| Compound | Space group | Case | Theory | Result |
|---|---|---|---|---|
| Cs3Mg2I7 | #139 | at 300 K | ML-r2SCAN+rVV10 | isotopically pure lattice thermal conductivity 0.5 W/(m K) |
| Tc2Cu3Ge | P63/mmc | (10-10) surface | ML-DFT (r2SCAN) | surface energy 1.7 J/m2 |
| Hf8Mg2Zr4Ga9Pd | Pmm2 | - | ML-DFT (r2SCAN) | plasma frequency 2.4 eV |
| TaNi2 on CdSe(10-10) | - | - | ML-DFT (r2SCAN) | interface energy 1.0 J/m² |